Approximate values from a learned model for known or invented materials (not first-principles results)

We ran ML-hybrid DFT (HSE06) on the tin niobium fluoride SnNbF6 (C2/m) and found that its electronic dielectric constant is 2.59.
When the Ta-Rh-Pd compound Ta2Rh3Pd3 (R3m) is calculated with ML-DFT (r2SCAN), the estimated band gap is 0.00 eV.
We ran ML-r²SCAN+rVV10 on Dy2(C2O4)3·6H2O (P-1) and found that its electron band mass is 7.7 mₑ.
We ran ML-DFT-PBEsol on HoV2ZnNi2Sb2 (Immm) and found that its E_f is -0.36 eV/atom.
We ran ML-r²SCAN+rVV10 with HSE06 band edges on the Rh (100)/1L-InSe contact (remark: this method failed a lab check) and found that its Schottky barrier to the conduction band is 0.70 eV.
We ran ML-DFT (r2SCAN) on ITi2Al (Amm2) and found that its shear modulus of elasticity is 31.9 GPa.
When Th2TaSi2Se3 (P3m1) is calculated with ML-r²SCAN+rVV10, the E_f is -1.17 eV/atom.
We ran ML-r²SCAN+rVV10 with HSE06 band edges on R-3m PdCoO2(01-12) on Fm-3m MgO(100) (remark: this method failed a lab check) and found that its Schottky barrier to the conduction band is 3.99 eV.
We ran ML-DFT (r2SCAN) on Ca2Mn2Ga4FeCo5As4 (I-4m2) and found that its E_f is -0.41 eV/atom.
We ran ML-DFT (r2SCAN) on TiAuAg (I4mm) and found that its estimated band gap is 0.00 eV.
When Re (0001) on an Y2SiO5 (−111) substrate is calculated with ML-r²SCAN+rVV10 (remark: this method failed a lab check), the work of separation is 1.31 J m-2.
When a Zr6FeAl2 contact to Ge (001) is calculated with ML-r²SCAN with HSE06 band edges (remark: this method failed a lab check), the Schottky barrier to the conduction band is 0.41 eV.
When a (20-1)-oriented surface of potassium thallium neptunium sulfide K2Tl3NpS6 (C2/m) (from the bulk band edges) is calculated with ML-r²SCAN+rVV10, the E_vac − E_VBM is 4.61 eV.
We ran ML-r²SCAN+rVV10 on tellurium lithium phosphorus aluminum oxide glass (Li/(Te+Li+P+Al) = 0.16, P/(Te+Li+P+Al) = 0.14, Al/(Te+Li+P+Al) = 0.06) (remark: a learned potential made the glass) and found that its ΔE_f is -1.54 eV/atom.
When Sn3Mo on amorphous ZrO2 is calculated with ML-DFT (r2SCAN) (remark: a learned potential made the glass; this method failed a lab check), the effective workfunction Φ_eff is 4.25 eV.
When a (010)-oriented surface of KNaZnH8N4 (P1) is calculated with ML-r²SCAN+rVV10, the E_vac − E_VBM is 4.12 eV.
We ran ML-DFT (r2SCAN) on the magnesium zinc platinum oxide MgZnPtO4 (P4_122) (temperature: 300) and found that its average LTC at 300 K excluding isotope scattering, from r2SCAN Boltzmann transport calculations is 30.0 W/mK.
When BaCu (Pnma) is calculated with ML-DFT (r2SCAN), the room-temperature resistivity is 60 μΩ·cm.
We ran ML-DFT (r2SCAN) on the Mg-Ti-Au compound MgTiAu4 (Cmmm) and found that its K_0 is 139 GPa.
We ran ML-r²SCAN+rVV10 on a (100)-oriented surface of In4AsTe3 (I4/mmm) and found that its surface energy σ is 0.42 J m-2.
When a (0001)-oriented surface of rubidium indium tungsten oxide RbInW2O8 (P-3m1) is calculated with ML-DFT (r2SCAN), the E_vac − E_VBM is 6.75 eV.
When the lithium thallium aluminum telluride Li2TlAlTe4 (I-4) is calculated with ML-r²SCAN+rVV10, the electron band mass is 0.48 mₑ.
We ran ML-DFT (r2SCAN) on Rh and Li on each other's sites in LiRh3O6 (Pnnm) (charge: 0) and found that its E_f (close antisite pair) is 1.67 eV.
When a (331)-oriented surface of Cu-Sn-Bi compound CuSnBi (F-43m) is calculated with an ML model of the study of adsorption in HSE06+D4 (starting from r²SCAN's structures), the HSE06+D4 adsorption energy of nitrogen is 1.45 eV.